Machine-learning estimates, not calculations

surrogate HSE06 predicts that the nearest-neighbour pair of As on the O sublattice and B substituting for Be in wurtzite BeO (remark: shallow levels aren't counted) has an energy of the +1/0 transition above the valence band top of 2.55 eV.
surrogate HSE06 gives As at a site normally held by C in the first coordination shell of substitutional Pt on the C site in C (Fd-3m) a binding energy associated with As_C(+1) + Pt_C(-2) → As_C–Pt_C(-1) of 3.33 eV.
surrogate r2SCAN predicts that Be_Si–V_Si pair in fluorite-type CoSi2 has a migration enthalpy of 1.97 eV.
ML-predicted HSE06 gives a complex of one Cl atom in an interstitial position and a single As atom replacing Te at nearest-neighbour separation in cubic CdTe a charge-conserving binding energy for As_Te(-1) + Cl_i(-1) → As_Te–Cl_i(-2) of -0.14 eV.
ML-estimated HSE06 gives O at an interstitial site and S substituting for O on neighbouring sites in bixbyite In2O3 a binding energy with the Fermi level at the host's own trapped hole's level of 0.35 eV.
estimated HSE06 gives the Ga_Hf-Ga_Si pair in hafnon, HfSiO4 (remark: shallow levels aren't counted) a transition level below conduction band (0/-1) of 6.26 eV.
ML-predicted HSE06 predicts that Hf on Al's site next to interstitial Mn in wurtzite AlN (P63mc) has a binding energy evaluated at the valence band's top of -1.65 eV.
ML-r2SCAN gives Co atom at an interstitial site carrying total charge +1 in 3C-SiC a kinetic barrier to long-range diffusion of 2.76 eV.
surrogate HSE06 predicts that Se substituting for O and C at a site normally held by Zr side by side in monoclinic ZrO2 (remark: shallow levels aren't counted) has a thermodynamic +2/0 level above the valence band of 1.86 eV.
ML-predicted r2SCAN predicts that K_Ti with a neighbouring V_Ti in Ti (hcp) has a migration barrier of 1.22 eV.
estimated HSE06 predicts that a complex of Zr replacing an Al atom and an O interstitial in zinc-blende AlAs (F-43m) (remark: shallow levels aren't counted) has a transition level for 0/-1 relative to the VBM of 2.01 eV.
surrogate HSE06 gives Li on the Hf site next to Sn at a Hf site in HfO2 (Pca21) a binding energy (positive if they attract) (between neutral defects) of 0.36 eV.
surrogate r2SCAN predicts that the Mo_Ti-V_Ti pair [-2] in rutile TiO2 has a hopping barrier for long-range diffusion of 2.32 eV.
estimated HSE06 gives a nearest-neighbor pair of substitutional Mo on the B sublattice and Ga replacing a B atom in h-BN (P63/mmc) (remark: shallow levels aren't counted) a +2/+1 level below the conduction band minimum of 4.41 eV.
estimated HSE06 predicts that the nearest-neighbour configuration of a single C atom replacing As and Ni at an interstitial site in zinc-blende GaAs (remark: shallow levels aren't counted) has a thermodynamic charge transition level (+1/0) from the valence band of 0.3 eV.
ML-predicted HSE06 predicts that the first-neighbour pair formed by substitutional Sc on the Al site and one Mg atom in place of a host Al atom in alpha-Al2O3 has a binding energy in the neutral charge state of 0.24 eV.
ML-HSE06 predicts that the As_In-K_In pair in zinc-blende InP (remark: shallow levels aren't counted) has a transition level below conduction band (0/-1) of 0.19 eV.
ML-HSE06 predicts that copper in place of one zinc atom next to silicon substituting for oxygen in wurtzite ZnO (P63mc) has a binding energy (attraction positive) for Cu_Zn(0) + Si_O(+4) → Cu_Zn–Si_O(+4) of 1.27 eV.
ML-estimated HSE06 predicts that Lu at a Si site paired with an extra, interstitial F atom in alpha-quartz SiO2 (P3221) (remark: shallow levels aren't counted) has a 0/-1 level, VBM-referenced of 2.26 eV.
surrogate HSE06 gives a single Co interstitial adjacent to Sn on the W sublattice in bulk 2H-WSe2 (remark: shallow levels aren't counted) a transition level for 0/-1 relative to the VBM of 0.28 eV.
ML-r2SCAN predicts that Al atom at an interstitial site [+1] in Hf0.5Zr0.5O2 in hafnia's polar orthorhombic form, with Hf and Zr in alternate (001) planes has a diffusion barrier of 2.08 eV.
ML-predicted HSE06 gives the Pd_Si substitutional defect and Sn at a site normally held by Si side by side in diamond cubic Si (Fd-3m) a binding energy evaluated at the conduction band's bottom of 0.13 eV.
ML-predicted HSE06 gives F replacing an As atom paired with a N atom at an interstitial site in cubic BAs (F-43m) (remark: shallow levels aren't counted) a +1/0 level, VBM-referenced of 0.84 eV.
ML-HSE06 predicts that the Cl_i-H_i pair in bixbyite Sc2O3 has a binding energy for Cl_i(+1) + H_i(+1) → Cl_i–H_i(+2) of 0.09 eV.